These calculated values have been blurred a little, so none is exact

## monoclinic HfO$_2$ in P2$_1$/c, $\mathrm{S_{O}}$-$\mathrm{La_{Hf}}$ pair
approximate HSE06 hybrid DFT results
remark: La_Hf–S_O(+5) may not be converged; the host may rearrange around La_Hf–S_O(+5); the host may rearrange around S_O(+6); S_O(+6) may not be converged; a level of La_Hf–S_O may be missing
binding energy (positive if they attract) (La_Hf(-1) + S_O(+6) → La_Hf–S_O(+5)): 1.89 eV